# Learned estimates of DFT results for possibly hypothetical materials

formula & space group & system & theory & ionization potential [eV] \\
\hline
ClF & I4mm & (103) surface, from the bulk band edges & ML-r2SCAN+rVV10 & 7.48 \\